Estimated by a model fitted to DFT

film of cubic cobalt disilicide (111) on fcc rhodium(111) | ML-r2SCAN+rVV10 | work of separation: 4.51 J/m²
film of tetragonal titanium trialuminide (112) on cubic TbHg(110) | ML-r2SCAN+rVV10 | work of separation: 2.39 J/m²
Im-3m W(110) on P4/mmm CuAu(110) | ML-r2SCAN+rVV10 | work of separation: 4.28 J/m²
film of monoclinic niobium diarsenide (001) on cubic magnesium stannide (110) | ML-r2SCAN+rVV10 (remark: this method failed a lab check: work of separation) | work of separation: 1.76 J/m²
film of hexagonal palladium monotelluride (0001) on rhombohedral alumina(0001) | ML-r2SCAN+rVV10 (remark: this method failed a lab check: work of separation) | work of separation: 0.98 J/m²
film of cubic strontium fluoride (111) on orthorhombic Ag2BaSnS4(100) | ML-r2SCAN+rVV10 | work of separation: 0.42 J/m²
film of ε-Cu15Si4(100) on tetragonal pentavanadium trisilicide (110) | ML-r2SCAN+rVV10 | work of separation: 3.83 J/m²
film of cubic lanthanum antimonide (100) on rock-salt thorium monoselenide (100) | ML-r2SCAN+rVV10 | work of separation: 0.77 J/m²
film of cubic Co2MnSi(110) on perovskite lanthanum rhodate (001) | ML-r2SCAN+rVV10 (remark: this method failed a lab check: work of separation) | work of separation: 2.81 J/m²
film of rhombohedral Ti8C5(01-12) on tetragonal thulium oxyiodide (001) | ML-r2SCAN+rVV10 (remark: this method failed a lab check: work of separation) | work of separation: 0.58 J/m²
film of cubic Pd3Sn(111) on L12 NbIr3(111) | ML-r2SCAN+rVV10 | work of separation: 4.34 J/m²
film of monoclinic tantalum diantimonide (20-1) on monoclinic SrGa4O7(100) | ML-r2SCAN+rVV10 (remark: this method failed a lab check: work of separation) | work of separation: 1.07 J/m²